# Learned estimates of DFT results for known or invented materials

GaP/In0.0625Al0.4375Ga0.5As0.5P0.5 on AlP(001)
functional: ML-HSE06+SOC
remark: this method failed a lab check
hole barrier from the first layer into the second: -0.13 eV